Estimates, from a fitted model

ML-estimated bulk modulus [GPa]
Rb2NiP2, 25.4
Fe2Ir2O7, 252
DyVSb (I4/mmm, no. 139), 81
As6CEr2Ge4, 62
NH4As4O6Cl, 25.0
Zn2Ru2O7, 194
NaLiSeO4, 38.0
Li2CoO2, 87